BaAl2SnO6 in C2/m, (100) surface by ML-RPBE => adsorption energy of CO by RPBE -0.13 eV
Ni2FeGe in P4/mmm, (100) surface by ML-r2SCAN => adsorption energy of O by r2SCAN -0.57 eV
Hf3In2Sb in Pbcm, (100) surface by ML-r2SCAN => adsorption energy of CO by r2SCAN -2.55 eV
N5 Ti1 Y4(130) in Immm by ML-RPBE => adsorption energy of C by RPBE 2.90 eV
Ca4GaIr2Pd2 in P3m1, (01-12) surface by ML-RPBE => adsorption energy of H by RPBE -0.59 eV
C1 Ni4 Zn1(151) in Cmmm by ML-r2SCAN => adsorption energy of OH by r2SCAN -0.61 eV
Hf1 Tc2 Ti1(111) in Fm-3m by ML-BEEF-vdW, on RPBE's structures => adsorption energy of CH3 by BEEF-vdW 0.06 eV
Mg2 Rh3(0001) in R-3m by ML-r2SCAN => adsorption energy of O by r2SCAN -0.36 eV
C2 Ta1 Ti1(110) in P4/mmm by ML-RPBE => adsorption energy of OH by RPBE -0.21 eV
Zn5VRh6 in Immm, (123) surface by ML-r2SCAN => adsorption energy of CO by r2SCAN -2.17 eV
Ga1 Ni2 Si1(110) in Fm-3m by ML-r2SCAN => adsorption energy of H by r2SCAN -0.21 eV
Co2 Mg2 Mn1 Pt1(011) in Ima2 by ML-BEEF-vdW, on RPBE's structures => adsorption energy of S by BEEF-vdW -2.28 eV
B2 Pt13(-112) in P-1 by an ML model of the study of adsorption in HSE06 (starting from r2SCAN's structures) => adsorption energy of S by HSE06 -1.69 eV
Y2Fe2Si2C in P4/nmm, (101) surface by ML-RPBE => adsorption energy of H by RPBE -0.74 eV
Sm2CuY in Fm-3m, (110) surface by ML-r2SCAN => adsorption energy of CO by r2SCAN -2.73 eV
Ag6ZnGa8 in P-31m, (11-21) surface by ML-RPBE => adsorption energy of H by RPBE 0.33 eV
Ba2 P2 Zn1(211) in Ibam by ML-RPBE => adsorption energy of O by RPBE -0.27 eV
Ga3 In1 Pd4 Y2(001) in P-4m2 by ML-r2SCAN => adsorption energy of O by r2SCAN -1.76 eV
Al1 Pd5 Zn2(101) in I4/mmm by ML-r2SCAN => adsorption energy of NH3 by r2SCAN -0.92 eV
BeCo2SiGe3C in P1, (021) surface by ML-r2SCAN => adsorption energy of Cl by r2SCAN -1.47 eV
In1 Pt9 Zn2(001) in P4/mmm by an ML model of the study of adsorption in HSE06 (starting from r2SCAN's structures) => adsorption energy of CO by HSE06 -1.75 eV
ZrCl in R-3m, (0001) surface by ML-r2SCAN => adsorption energy of OOH by r2SCAN 4.58 eV
Ge1 Pt1 Ti1(210) in Pnma by an ML model of the study of adsorption in HSE06+D4 (starting from r2SCAN's structures) => adsorption energy of H by HSE06+D4 -0.58 eV
BiPtTe in P213, (310) surface by ML-RPBE => adsorption energy of C by RPBE 4.23 eV
Ni1 Rh1 Zn2(11-20) in P-3m1 by an ML model of the study of adsorption in HSE06 (starting from r2SCAN's structures) => adsorption energy of S by HSE06 -1.64 eV
Ga1 Si2(10-11) in P6222 by an ML model of the study of adsorption in HSE06+D4 (starting from r2SCAN's structures) => adsorption energy of H by HSE06+D4 -0.56 eV
Ge1 Si1(110) in F-43m by ML-r2SCAN => adsorption energy of H by r2SCAN -0.46 eV
Ga4 Ni12 Pd7(201) in C2/m by ML-r2SCAN => adsorption energy of HCOO by r2SCAN -1.63 eV
Al1 Ba2 Sb1 Te5(110) in Cmc21 by an ML model of the study of adsorption in HSE06 (starting from r2SCAN+rVV10's structures) => adsorption energy of H by HSE06 0.63 eV
Sr2ZnHfS5 in Cmc21, (010) surface by an ML model of the study of adsorption in HSE06 (starting from r2SCAN's structures) => adsorption energy of H by HSE06 0.77 eV
Cr2 N1 Ru3(10-12) in P-6m2 by ML-RPBE => adsorption energy of CO by RPBE -2.02 eV
Ga2 Mn1 S4(310) in Fd-3m by an ML model of the study of adsorption in HSE06 (starting from r2SCAN's structures) => adsorption energy of H by HSE06 -0.31 eV